{"compound": "cubic Os2WPt(221) surface", "space_group": "Fm-3m", "method": "ML-r²SCAN+rVV10", "WF [eV]": 5.02}
{"compound": "Na in Mo at 800 K", "method": "ML-r²SCAN", "grain boundary segregation free energy [eV]": -1.12}